Estimated by a model fitted to DFT

{"formula": "cubic Mo₃Ga(110) grown on bcc V(110)", "xc": "ML-estimated r2SCAN+rVV10", "interface separation energy [J m-2]": 5.4}
{"formula": "orthorhombic Pd₂B(101) grown on bcc Mo(110)", "xc": "ML-estimated r2SCAN+rVV10", "interface separation energy [J m-2]": 4.28}
{"formula": "cubic PdCu₃(111) grown on hexagonal Co(0001)", "xc": "ML-estimated r2SCAN+rVV10", "interface separation energy [J m-2]": 3.47}
{"formula": "TaN(11-20) (P-62m) grown on cubic Ge(100)", "xc": "ML-estimated r2SCAN+rVV10", "remark": "this method failed a lab check: work of separation", "interface separation energy [J m-2]": 1.36}
{"formula": "Fd-3m PrPt2(100) on Pmc21 AlInN2(100) [wurtzite (11-20)]", "xc": "ML-estimated r2SCAN+rVV10", "remark": "this method failed a lab check: work of separation", "interface separation energy [J m-2]": 2.92}
{"formula": "cubic TmAu(110) grown on rhombohedral MgCN₂(01-12)", "xc": "ML-estimated r2SCAN+rVV10", "remark": "this method failed a lab check: work of separation", "interface separation energy [J m-2]": 1.04}
{"formula": "hexagonal Pt₂Si₃(0001) grown on orthorhombic PdSi(111)", "xc": "ML-estimated r2SCAN+rVV10", "interface separation energy [J m-2]": 2.5}
{"formula": "tetragonal Ti₂N(210) grown on cubic CrN(100)", "xc": "ML-estimated r2SCAN+rVV10", "remark": "this method failed a lab check: work of separation", "interface separation energy [J m-2]": 3.45}
{"formula": "cubic HoTe(100) grown on half-Heusler TmNiSb(110)", "xc": "ML-estimated r2SCAN+rVV10", "remark": "this method failed a lab check: work of separation", "interface separation energy [J m-2]": 1.43}
{"formula": "antiperovskite Ti₃AlN(110) grown on cubic Mo₃Si(110)", "xc": "ML-estimated r2SCAN+rVV10", "interface separation energy [J m-2]": 5.55}
{"formula": "cubic NiAl(110) grown on cubic PbTiO₃(100)", "xc": "ML-estimated r2SCAN+rVV10", "remark": "this method failed a lab check: work of separation", "interface separation energy [J m-2]": 1.47}
{"formula": "orthorhombic PtGe(011) grown on hexagonal Sr(0001)", "xc": "ML-estimated r2SCAN+rVV10", "interface separation energy [J m-2]": 2.15}
{"formula": "tetragonal BaHfN₂(001) grown on rock-salt MgO(100)", "xc": "ML-estimated r2SCAN+rVV10", "interface separation energy [J m-2]": 0.76}
{"formula": "tetragonal ZnSiAs₂(110) grown on tetragonal NiF₂(100)", "xc": "ML-estimated r2SCAN+rVV10", "interface separation energy [J m-2]": 0.33}
{"formula": "cubic ZrRh₃(111) grown on fcc Pt(111)", "xc": "ML-estimated r2SCAN+rVV10", "interface separation energy [J m-2]": 5.08}
{"formula": "cubic RbMnF₃(100) grown on tetragonal AlInAs₂(100) [zincblende (110)]", "xc": "ML-estimated r2SCAN+rVV10", "interface separation energy [J m-2]": 1.13}
{"formula": "trigonal Co₂AlSi₂(11-20) grown on orthorhombic Zr₃AlN(010)", "xc": "ML-estimated r2SCAN+rVV10", "interface separation energy [J m-2]": 4.16}
{"formula": "orthorhombic Sn₂S₃(001) grown on rock-salt MgO(100)", "xc": "ML-estimated r2SCAN+rVV10", "interface separation energy [J m-2]": 0.36}
{"formula": "fcc Ni(100) grown on vacancy-ordered double perovskite Cs₂ZrCl₆(111)", "xc": "ML-estimated r2SCAN+rVV10", "remark": "this method failed a lab check: work of separation", "interface separation energy [J m-2]": 0.48}
{"formula": "hexagonal AlN(10-10) grown on orthorhombic BaBr₂(101)", "xc": "ML-estimated r2SCAN+rVV10", "interface separation energy [J m-2]": 0.91}
{"formula": "L21 Co₂FeAl(111) grown on hexagonal Ni₃N(0001)", "xc": "ML-estimated r2SCAN+rVV10", "interface separation energy [J m-2]": 4.13}
{"formula": "trigonal Co₂AlSi₂(11-20) grown on tetragonal MoSi₂(101)", "xc": "ML-estimated r2SCAN+rVV10", "interface separation energy [J m-2]": 3.28}
{"formula": "film of Mg(0001) on Ta₂O₅(110) (B-type pentoxide type)", "xc": "ML-estimated r2SCAN+rVV10", "remark": "this method failed a lab check: a work of adhesion's change between two substrates", "work of interfacial separation per unit area [J m-2]": 1.19}
{"formula": "P63/m Nb3Se4(10-10) on Cmme Pb2OClF(001)", "xc": "ML-estimated r2SCAN+rVV10", "remark": "this method failed a lab check: work of separation", "interface separation energy [J m-2]": 0.78}